Learned estimates of DFT results.

When Sc5Ni2Si in I4/mcm, #140 is calculated with ML-r²SCAN, the plasma energy is 2.0 eV. We ran ML-r²SCAN on ZnGaCoCuSb2 in Cc, #9 and found that its plasma energy is 3.6 eV. When Ce2Ni7P4 in Pmn2_1, #31 is calculated with ML-r²SCAN, the plasma energy is 1.4 eV. When ZrTiCuZn in Pma2, #28 is calculated with ML-r²SCAN, the plasma energy is 2.6 eV.